crystal; symmetry; system; functional; result
La-Mg-Mn-Ga compound LaMg4MnGa3; R3m, rhombohedral; (11-23) face; ML-r²SCAN; energy of nitrogen adsorption with the regularized-restored SCAN (r²SCAN) functional -1.23 eV
HgRuO4 (mercury ruthenium oxide); Pbcn, orthorhombic; (111) face; ML-r²SCAN; energy of oxygen adsorption with the regularized-restored SCAN (r²SCAN) functional 2.99 eV
K3B6O10Cl (KBOC); R3m, rhombohedral; (11-20) face; ML-RPBE; adsorption energy of atomic hydrogen at the GGA-RPBE level 0.73 eV
Ni5Pt2; P4/mmm; (112) surface; ML-r²SCAN; energy of oxygen adsorption with the regularized-restored SCAN (r²SCAN) functional 0.04 eV
(10-12)-oriented BaMgO9Ti3Zn surface; P3, trigonal; -; an ML model of the study of adsorption in HSE06+D4 (starting from r2SCAN's structures); energy of adsorption of hydrogen from D4-corrected HSE06 0.30 eV
BiSnTe (bismuth tin telluride); Imm2, orthorhombic; (110) face; ML-r²SCAN; energy of hydrogen adsorption with the regularized-restored SCAN (r²SCAN) functional 0.45 eV
Nb-Li compound NbLi3; I4/mmm, tetragonal; (112) face; ML-r²SCAN; r2SCAN-calculated adsorption energy E_ads for COOH -2.78 eV
La-V-Al compound La5V12Al14; P3, trigonal; (0001) face; ML-RPBE; adsorption energy of atomic hydrogen at the GGA-RPBE level -0.69 eV
MgNi6Si4 (magnesium nickel silicide); P-6m2, hexagonal; (20-21) face; an ML model of the study of adsorption in HSE06+D4 (starting from r2SCAN's structures); HSE06-D4 adsorption energy of CO -2.01 eV
Rh12SbAs3; R3c; (10-11) surface; ML-RPBE; adsorption energy of atomic hydrogen at the GGA-RPBE level -0.43 eV
SrRhPb; C2/m; (001) surface; an ML model of the study of adsorption in HSE06+D4 (starting from r2SCAN+rVV10's structures); HSE06-D4 adsorption energy of CO -1.67 eV
(170)-oriented Al4Bi4P6Pt4Rh3 surface; P2/m, monoclinic; -; ML-r²SCAN; energy of sulfur adsorption with the regularized-restored SCAN (r²SCAN) functional -1.07 eV
Sr-Ag-Sn compound SrAg9Sn2; R-3m, rhombohedral; (0001) face; an ML model of the study of adsorption in HSE06+D4 (starting from r2SCAN's structures); energy of adsorption of chlorine from D4-corrected HSE06 -1.61 eV
Ga-Tl compound GaTl3; P63/mmc, hexagonal; (0001) face; ML-RPBE; adsorption energy of atomic nitrogen at the GGA-RPBE level 1.44 eV
CoMn7O16; P2/m; (001) surface; ML-RPBE; adsorption energy of atomic hydrogen at the GGA-RPBE level -1.59 eV
NiScO3 (nickel scandium oxide); Cmcm, orthorhombic; (001) face; ML-RPBE; adsorption energy of atomic oxygen at the GGA-RPBE level 2.42 eV
Ca4MnN4 (calcium manganese nitride); Pnma, orthorhombic; (110) face; ML-RPBE; adsorption energy of atomic oxygen at the GGA-RPBE level -0.71 eV
Y-Mg-Zn compound Y6Mg23Zn; Fm-3m, cubic; (331) face; an ML model of the study of adsorption in HSE06 (starting from r2SCAN's structures); S adsorption energy (HSE06) -3.25 eV
(11-1)-oriented Al12CuMo3Ti9Y2 surface; P1, triclinic; -; ML-r²SCAN; energy of hydrogen adsorption with the regularized-restored SCAN (r²SCAN) functional -1.10 eV
(30-31)-oriented STe3Ti3 surface; P63/m, hexagonal; -; an ML model of the study of adsorption in HSE06+D4 (starting from r2SCAN's structures); energy of adsorption of hydrogen from D4-corrected HSE06 -0.52 eV
(100)-oriented Cd2HgS2Se surface; Cmc21, orthorhombic; -; an ML model of the study of adsorption in HSE06+D4 (starting from r2SCAN's structures); HSE06-D4 adsorption energy of CO -0.23 eV
Ca-Ti-Zn-Pd compound Ca3Ti5Zn9Pd6; I-4m2, tetragonal; (001) face; ML-RPBE; adsorption energy of atomic hydrogen at the GGA-RPBE level -0.33 eV
(101)-oriented Al2GeS surface; I-42d, tetragonal; -; ML-r²SCAN; r2SCAN-calculated adsorption energy E_ads for H2O -1.04 eV
HfRhGa; Pnma; (110) surface; an ML model of the study of adsorption in HSE06+D4 (starting from r2SCAN's structures); HSE06-D4 adsorption energy of OH -1.90 eV
Mn-Al compound Mn5Al3; Cmmm, orthorhombic; (221) face; ML-RPBE; adsorption energy of atomic chlorine at the GGA-RPBE level -1.45 eV
V3Ni2WO12 (vanadium nickel tungsten oxide); R-3m, rhombohedral; (0001) face; ML-r²SCAN; energy of fluorine adsorption with the regularized-restored SCAN (r²SCAN) functional -0.04 eV
Cd2Ga8P6Se5; C2/c; (110) surface; ML-r²SCAN; energy of oxygen adsorption with the regularized-restored SCAN (r²SCAN) functional 0.50 eV
(111)-oriented NiSe8Sn6Te3 surface; P4/mmm, tetragonal; -; an ML model of the study of adsorption in HSE06+D4 (starting from r2SCAN's structures); HSE06-D4 adsorption energy of NH3 -0.85 eV
CaTi2Ge2O; I4/mmm; (103) surface; ML-r²SCAN; r2SCAN-calculated adsorption energy E_ads for CO -1.86 eV
Sr2CoO3 (strontium cobalt oxide); Pmmn, orthorhombic; (001) face; ML-RPBE; adsorption energy of atomic nitrogen at the GGA-RPBE level 2.18 eV
CaCu2Ge (calcium copper germanide); P63/mmc, hexagonal; (10-10) face; ML-RPBE; adsorption energy of atomic carbon at the GGA-RPBE level 3.11 eV
(001)-oriented P3S2Sc6Te surface; C2/m, monoclinic; -; ML-RPBE; adsorption energy of atomic nitrogen at the GGA-RPBE level -0.31 eV